Estimated by a model fitted to DFT

Crystal  Space group  Case  Functional  Result
In2O3  -  Ba in interstitial configuration [+2], bixbyite  estimated r2SCAN  kinetic barrier to long-range diffusion 1.76 eV
rhombohedral LiTaO3  -  Na interstitial, q = +1  estimated r2SCAN  kinetic barrier to long-range diffusion 1.71 eV
silicon  -  +1 state of Zn_i  ML-estimated r2SCAN  diffusion barrier 0.41 eV
BAs  F-43m  interstitial Ta atom carrying total charge +2, zinc-blende  surrogate r2SCAN  migration barrier 2.15 eV